Estimated by a model fitted to DFT

formula  theory  remark  ideal work of separation (W_sep) [J/m^2]
Fm-3m Ni(100) covered by Fm-3m Ir(100)  ML-predicted r2SCAN+rVV10  -  5.41
R-3m LiCoO2(0001) covered by P3121 Se(10-10)  ML-predicted r2SCAN+rVV10  -  0.62
Pnma LaRhO3(001) covered by Pnma LaScO3(001)  ML-predicted r2SCAN+rVV10  -  3.34
Fm-3m NaF(100) covered by Pm-3m HoRh(110)  ML-predicted r2SCAN+rVV10  this method failed a lab check: work of separation  0.75